Surrogate-model predictions

| compound | space group | case | method | result |
|---|---|---|---|---|
| monoclinic HfO2 | P21/c | La on Hf's site next to interstitial N | ML-estimated HSE | binding energy of the complex (neutral pair from neutral constituents, energy cost of separating the pair) 2.55 eV |
| cubic diamond (carbon) | - | complex of the F interstitial and O on a lattice site | estimated HSE | binding energy of the complex ((O_{C}–F_{i}) (q = +1) from O_{C} (q = +2) + F_{i} (q = -1), energy cost of separating the pair) 5.27 eV |
| gallium monoarsenide (GaAs) | - | complex of the Ga self-interstitial and the Co interstitial | ML-estimated HSE | binding energy of the complex (p-type limit, EF = Ev, energy cost of separating the pair) -0.88 eV |
| sinoite (disilicon dinitride oxide) | - | complex of Ta incorporated on the Si sublattice and C incorporated on the Si sublattice | ML-HSE | binding energy of the complex ((C_{Si}–Ta_{Si}) (q = +1) from C_{Si} (q = 0) + Ta_{Si} (q = +1), energy cost of separating the pair) 0.64 eV |